Crystal; Symmetry; Theory; ω_p [eV]
SrMg3Sn2; C2/m; ML-r2SCAN; 2.40